Within ML-r2SCAN, Ni3W deposited on HfO2 (remark: a learned potential made the glass; this method failed a lab check) is found to have a gate electrode EWF of 4.22 eV. Zr3Sn2TeO12 in P-1 was studied in ML-HSEsol, where its formation enthalpy equals -2.51 eV/atom. amorphous Si14Sb9Te77 was studied in ML-r2SCAN+rVV10 (remark: a learned potential made the glass), where its E-modulus equals 18.0 GPa. Hf4Zr8B8N7 in P4/mmm was studied in ML-r2SCAN, where its formation enthalpy equals -1.51 eV/atom. Mg2Co3O8 (magnesium cobalt oxide) in No. 12 was studied in ML-r2SCAN (remark: without LO-TO splitting), where its highest-frequency Γ mode without LO–TO splitting equals 694 cm^-1. amorphous Y0.38Si0.31Sr0.25Ti0.06O0.88N0.453 was studied in an ML model of a learned potential, where its specific mass equals 4.24 g/cm3. The Ca–Li antisite pair in LiCa3OsSe6 (lithium calcium osmium selenide) in No. 167 (charge: 0) was studied in ML-r2SCAN, where its formation energy of a close antisite pair equals 0.92 eV. crystalline IrRu deposited on HfO2 was studied in ML-r2SCAN (remark: a learned potential made the glass), where its unrelaxed W_sep equals 1.53 J m-2. Within ML-r2SCAN, Cu3Se4Si in No. 215 (remark: without LO-TO splitting) is found to have a highest-frequency Γ mode without LO–TO splitting of 390 cm^-1. A (310) slab of La3Al4 intermetallic in No. 71 was studied in ML-r2SCAN, where its WF equals 3.27 eV. Within ML-r2SCAN with HSE06 band edges, a v_Sb center in IrSbSe in No. 198 (remark: further charges may be stable) is found to have a transition level ε(+1/0) measured from the VBM of 0.72 eV. the (114) GeMg40N32Zn7 surface in No. 44 was studied in ML-r2SCAN, where its surface energy per unit area equals 1.18 J m-2. Within ML-r2SCAN+rVV10 with HSE06 band edges, the Tl(0001)/LaGaO3(120) interface is found to have an n-type Schottky barrier height of 2.04 eV. the (11-20) Al2C7Ca2O3Si6 surface in No. 164 was studied in ML-r2SCAN+rVV10, where its valence band maximum below the vacuum level equals 4.61 eV. Hf on Si's site in Mg2SiO4 in Fd-3m was studied in ML-r2SCAN with HSE06 band edges (remark: further charges may be stable), where its transition level ε(0/-1) measured from the VBM equals 7.20 eV. Within ML-r2SCAN, a (0001) slab of Hf4U6PtN13 (hafnium uranium platinum nitride) in No. 194 is found to have a r2SCAN E_ad(COOH) of -1.57 eV. Within ML-r2SCANh, Mg3N4SSr in No. 8 is found to have a total (electronic + ionic) dielectric constant of 12.4. the (211) PSe2 surface in No. 195 (from the bulk band edges) was studied in ML-r2SCAN+rVV10, where its valence band maximum below the vacuum level equals 5.78 eV. Within ML-r2SCAN, Sc4Mg intermetallic in No. 87 is found to have a bare plasma frequency ω_pl of 2.35 eV. Within ML-r2SCAN+rVV10, a (116) slab of CuGaSnS4 (copper gallium tin sulfide) in No. 82 is found to have a valence band maximum below the vacuum level of 5.74 eV. Ba2O6SrTe in No. 12 was studied in ML-r2SCAN+rVV10, where its G-modulus equals 40.2 GPa. ScIn5 intermetallic in No. 65 was studied in ML-r2SCAN, where its formation enthalpy equals -0.21 eV/atom. Mg2ZnSbP in P21/m was studied in ML-r2SCAN+rVV10, where its estimated bandgap energy equals 0.55 eV. Within ML-r2SCAN with HSE06 band edges, a v_Zn center in ZnPtF6 (zinc platinum fluoride) in No. 148 (growth conditions most conducive to defect formation) (remark: further charges may be stable) is found to have a defect formation enthalpy with the Fermi energy at midgap of 0.86 eV.